ML estimates for possibly hypothetical materials (not first-principles results):

Crystal & Space group & Method & Electron density-of-states effective mass [m_0] \\
\hline
rhombohedral KCs$_{2}$NpBr$_{6}$ & R3 & ML-r2SCAN+rVV10 & 21.6 \\
Ac4GaSbSe9 & Aea2 & ML-r2SCAN meta-GGA & 2.53 \\
monoclinic Sr$_{3}$Ce$_{2}$ThN$_{6}$ & C2/m & ML-r2SCAN meta-GGA & 11.9 \\
C10H14CoN8Ga2 & C2/m & ML-r2SCAN+rVV10 & 13.8 \\
monoclinic sodium heptafluoroniobate & C2/c & ML-r2SCAN meta-GGA & 24.3 \\
monoclinic Li$_{2}$CoO$_{3}$ & C2/m & ML-r2SCAN+U & 7.7 \\
rhombohedral SrCa$_{2}$Ga$_{6}$O$_{12}$ & R-3 & ML-r2SCAN meta-GGA & 0.34 \\
monoclinic Cs$_{6}$BrH$_{5}$ & C2/m & ML-r2SCAN+rVV10 & 0.97 \\
cubic K$_{2}$LiYCl$_{6}$ & Fm-3m & ML-r2SCAN+rVV10 & 5.4 \\
monoclinic Sr$_{2}$WMoO$_{6}$ & P2$_{1}$/c & ML-r2SCAN+U & 1.84 \\
monoclinic BaLa$_{2}$CO$_{5}$ & Cm & ML-r2SCAN meta-GGA & 2.43 \\
monoclinic ZrVO$_{4}$F & C2/m & ML-r2SCAN meta-GGA & 2.10 \\
triclinic Ge$_{12}$H$_{22}$CdCl$_{2}$Se$_{4}$S$_{2}$ & P-1 & ML-r2SCAN+rVV10 & 1.73 \\
triclinic C$_{5}$H$_{12}$Cl$_{2}$N$_{4}$OZn & P-1 & ML-r2SCAN+rVV10 & 7.0 \\
monoclinic F5 Rb1 Ti1 & C2/c & ML-r2SCAN meta-GGA & 18.3 \\
triclinic Ba$_{5}$Sr$_{3}$Ga$_{2}$Sb$_{8}$ & P1 & ML-r2SCAN+rVV10 & 1.52 \\
monoclinic RbYCl$_{4}$ & C2/c & ML-r2SCAN+rVV10 & 4.7 \\
cubic Ba$_{3}$ZrSe$_{5}$ & P-43m & ML-r2SCAN meta-GGA & 2.25 \\
triclinic Na$_{2}$NiPt$_{2}$S$_{6}$ & P-1 & ML-r2SCAN meta-GGA & 2.29 \\
monoclinic RbUCrF$_{8}$ & C2/c & ML-r2SCAN+U & 15.5 \\
trigonal NbGaSeO$_{6}$ & P-31c & ML-r2SCAN meta-GGA & 1.68 \\
CsTeO2(AsO4) & Fddd & ML-r2SCAN meta-GGA & 0.54 \\
monoclinic Sr$_{4}$Ir$_{5}$Sn$_{4}$O$_{22}$ & C2/m & ML-r2SCAN meta-GGA & 7.3 \\
orthorhombic Rb$_{3}$TlSb$_{2}$ & Ibam & ML-r2SCAN+rVV10 & 0.76 \\
triclinic C$_{11}$H$_{15}$N$_{3}$OSe & P-1 & ML-r2SCAN+rVV10 & 5.8 \\
tetragonal Y$_{2}$Ni$_{2}$O$_{5}$ & P-42m & ML-r2SCAN+U & 1.37 \\
Mg2AlS4 & P-1 & ML-r2SCAN+rVV10 & 1.74 \\
rhombohedral LuZnHfN$_{3}$ & R3m & ML-r2SCAN+rVV10 & 1.74 \\
LiMnGaSb4H6Rh2 & P21/c & ML-r2SCAN meta-GGA & 1.50 \\
monoclinic Ba$_{4}$CuN$_{3}$ & C2/m & ML-r2SCAN meta-GGA & 1.11 \\
tetragonal Sr$_{3}$Ag$_{2}$Ga$_{2}$O$_{5}$S$_{2}$ & I4/mmm & ML-r2SCAN meta-GGA & 0.254 \\
K4ThZrSb2Se9 & C2/m & ML-r2SCAN+rVV10 & 2.00 \\